Within ML-r2SCAN+rVV10, monoclinic NaOsOCl4 in C2/m is found to have a predicted band gap of 0.4 eV. Within ML-r²SCAN, hexagonal Sc2LiGa9 in P63/mmc is found to have a plasma frequency of 5.0 eV.